Calculated results with some random noise added

Crystal	Symmetry	Case	Functional	Remark	Result
2H-MoS2	P63/mmc	C on S's site next to Ti on Mo's site	approximate hybrid DFT (HSE06)	-	binding energy for C_{S} (q = 0) + Ti_{Mo} (q = -2) → (C_{S}–Ti_{Mo}) (q = -2) (energy released on pairing) -0.4 eV
elemental silicon	-	substitutional B impurity neighboring a Ni interstitial defect	approximate hybrid DFT (HSE06)	-	binding energy for neutral pair from neutral constituents (energy released on pairing) 0.5 eV
zinc-blende boron monoarsenide	-	As vacancy neighboring the B vacancy	approximate hybrid DFT (HSE06)	v_As–v_B(-2) can rearrange into a lower defect; v_As–v_B can rearrange into a lower defect	(2-/3-) triple acceptor level above the valence band 1.72 eV
sapphire (aluminium oxide)	-	C-on-O substitution neighboring a F-on-O substitution	approximate hybrid DFT (HSE06)	C_O–F_O(-1) has rearranged away from the named sites	(-/3-) transition level above the valence band 7.65 eV